Machine-learning estimates for real and hypothetical materials.

We ran ML-HSE06 on Ir3Y2Sr3O14 in #12 and found that its predicted E_gap is 0.2 eV. When Pb3NaCl7 in #63 is calculated with ML-HSE06, the predicted E_gap is 4.2 eV. We ran ML-HSE06 on MnAgRbCl4 in #11 and found that its predicted E_gap is 4.3 eV. We ran ML-HSE06 on Ti2WO7 in P-1 and found that its predicted E_gap is 3.4 eV. We ran ML-HSE06 on W2TaScC4 in #63 and found that its predicted E_gap is 0.0 eV. When Mo4Cu3LiSe8 in #1 is calculated with ML-HSE06, the predicted E_gap is 1.3 eV. We ran ML-HSE06 on MgBe4Al2Ge2N8 in P2/c and found that its predicted E_gap is 4.9 eV. When TlBiSiO5 in #14 is calculated with ML-HSE06, the predicted E_gap is 3.2 eV. We ran ML-HSE06 on TiLaSrO4 in #107 and found that its predicted E_gap is 1.2 eV. When InSr2Tl3Se6 in #12 is calculated with ML-HSE06, the predicted E_gap is 0.1 eV. When Ru5Ga4Sr4O20 in #139 is calculated with ML-HSE06, the predicted E_gap is 0.8 eV. We ran ML-HSE06 on Au3Rb3P2 in #166 and found that its predicted E_gap is 1.9 eV. When Cd9H9NO3S in #2 is calculated with ML-HSE06, the predicted E_gap is 1.4 eV. When C8H12N6ZnO6 in P21/c is calculated with ML-HSE06, the predicted E_gap is 4.9 eV. When ordered CeBr2.5Cl0.5 in #6 is calculated with ML-HSE06, the predicted E_gap is 4.3 eV. We ran ML-HSE06 on Hf9Sr4P10O23 in #15 and found that its predicted E_gap is 1.0 eV. We ran ML-HSE06 on SnIn26MoP26 in #216 and found that its predicted E_gap is 0.6 eV. When MgAg2SiTe3S in #8 is calculated with ML-GW (G0W0@r2SCAN), the predicted E_gap is 1.7 eV. We ran ML-HSE06 on TiNi3Se2S2 in #35 and found that its predicted E_gap is 0.3 eV. We ran ML-HSE06 on ordered Hf0.5Ti0.5Tl2SnTe4 in #10 and found that its predicted E_gap is 0.1 eV. When EuNaAs in #62 is calculated with ML-HSE06, the predicted E_gap is 1.0 eV. When Na3In2GaTe6 in I-42d is calculated with ML-HSE06, the predicted E_gap is 2.0 eV. We ran ML-HSE06 on Cu2MnSiS4 in I-42m and found that its predicted E_gap is 2.8 eV. We ran ML-G0W0 with spin-orbit coupling on MoZrO5 in #62 and found that its predicted E_gap is 4.6 eV.